ML-HSE gives tetragonal DyNbO$_4$ in I4$_1$/a, No. 88 an electronic permittivity of 4.18.
ML-r²SCAN+rVV10 with HSE06 band edges gives TiSi(110) on an AgInSe$_2$(101) substrate, lattice match 2 (remark: this method failed a lab check) an electron barrier of -0.09 eV.
ML-r²SCAN+rVV10 predicts that a Mo$_3$B$_2$(100)/PdSb$_2$(110) junction (remark: this method failed a lab check) has a work of separation of 3.24 J/m².
ML-r²SCAN gives crystalline HfAlN2 on amorphous HfO2 (remark: a learned potential made the glass) a unrelaxed work of separation of 3.33 J/m².
ML-r²SCAN+rVV10 predicts that the Pd(100)–1L-PdSe$_2$ interface has a unrelaxed work of separation of 1.92 J/m².
ML-r²SCAN predicts that the (100) surface of InNbAl2 in I4/mmm has a work function of 4.25 eV.
ML-r²SCAN gives a-ZrO$_2$ covered by crystalline Zr$_3$CaN$_4$, with 2 O/nm² at the interface (remark: a learned potential made the glass; this method failed a lab check) an effective work function of 3.63 eV.
ML-r²SCAN with HSE06 band edges predicts that As vacancy in Cd2SiSn2GeAs8 in Pca21 (remark: further charges may be stable) has a transition level above valence band (0/-1) of 0.44 eV.
an ML model of the study of adsorption in HSE06+D4 (starting from r²SCAN's structures) predicts that a (001)-oriented orthorhombic Fe$_7$Co$_{15}$Sb$_9$ surface in Pnnm, No. 58 has an adsorption energy of Cl by HSE06+D4 of -1.03 eV.
ML-r²SCAN predicts that a (012)-oriented orthorhombic AgRuS$_3$ surface in Pca2$_1$, No. 29 has a work function of 5.22 eV.
ML-HSE gives bromine incorporated on the selenium sublattice (BrSe) in hexagonal AlSe in P6$_3$/mmc, No. 194 (remark: further charges may be stable) a transition level above valence band (+1/0) of 1.57 eV.
ML-r²SCAN+rVV10 gives a (010)-oriented monoclinic BeZn$_2$Te$_3$ surface in Cc, No. 9 a surface energy of 0.47 J/m².
ML-r²SCAN+rVV10 gives a SrTiO$_3$(110)/Ni$_2$B(211) junction, lattice match 3 (remark: this method failed a lab check) a work of separation of 1.68 J/m².
ML-r²SCAN gives triclinic Cs$_2$Mo$_2$O$_7$ in P$\bar{1}$, No. 2 (remark: without LO-TO splitting) a highest zone-center phonon frequency of 956 cm⁻¹.
ML-r²SCAN predicts that crystalline Ir3Ni on amorphous HfSiO4 (remark: a learned potential made the glass; this method failed a lab check) has an effective work function of 5.30 eV.
ML-r²SCAN+rVV10 predicts that orthorhombic Zn$_5$CdCu$_2$S$_7$ in Cmc2$_1$, No. 36 has a shear modulus of 30.5 GPa.
ML-r²SCAN gives In-doped hcp-Co at 550 K a free energy of segregation to grain boundaries of -0.59 eV.
ML-r²SCAN+rVV10 with HSE06 band edges gives TiGa$_3$(001) on a MgB$_7$(010) substrate (remark: this method failed a lab check) an electron barrier of 1.02 eV.
ML-r²SCAN+rVV10 with HSE06 band edges gives rhombohedral Ga$_2$O$_3$(01$\bar{1}$2) deposited on BaAgSb(0001), lattice match 2 a valence offset (film less substrate) of -4.69 eV.
ML-r²SCAN gives Au dissolved in Pt at 500 K a free energy of segregation to grain boundaries of -0.17 eV.
ML-r²SCAN with HSE06 band edges predicts that N on O's site in TiSn2O4 in P42/mbc (in the growth that favours it most) (remark: further charges may be stable) has a formation energy with Fermi level in mid gap of 1.38 eV.
ML-HSE gives GeSbSe2 in R-3m an estimated band gap of 0.00 eV.
ML-HSE gives K4NdGa7O14 in Cmcm (remark: 4f levels left out) an estimated band gap of 4.61 eV.
ML-r²SCAN with HSE06 band edges predicts that antimony incorporated on the tin sublattice (SbSn) in orthorhombic Ba$_2$SnO$_4$ in Pbam, No. 55 (in the growth that favours it most) (remark: further charges may be stable) has a formation energy with Fermi level in mid gap of -0.82 eV.
ML-r²SCAN+rVV10 with HSE06 band edges gives TaAs(001) on an In$_2$S$_3$(001) substrate (remark: this method failed a lab check) an electron barrier of 0.11 eV.
ML-r²SCAN predicts that a (101)-oriented tetragonal Sr$_5$Ca$_4$ surface in I4/mmm, No. 139 has a work function of 2.69 eV.
ML-r²SCAN+U predicts that monoclinic La$_2$CrSbO$_7$ in Pm, No. 6 has a shear modulus of 83 GPa.
ML-r²SCAN gives rhombohedral Mn$_3$VSe$_6$ in R$\bar{3}$, No. 148 a bulk modulus of 54 GPa.
ML-r²SCAN+rVV10 gives cubic Cs$_2$RbYCl$_6$ in Fm$\bar{3}$m, No. 225 a formation energy of -2.52 eV per atom.
ML-r²SCAN+rVV10 gives an YAg(110)/tetragonal PbTiO$_3$(210) junction (remark: this method failed a lab check) a work of separation of 2.64 J/m².
ML-HSE predicts that a (10$\bar{1}$0)-oriented hexagonal NbSi$_2$N$_4$ surface in P6$_3$/mmc, No. 194 (from the bulk band edges) has an ionization potential of 5.31 eV.
ML-r²SCAN predicts that rhombohedral Rb$_6$Np$_9$Fe$_2$Ni$_3$Bi$_4$O$_{46}$ in R$\bar{3}$m, No. 166 has a bulk modulus of 89 GPa.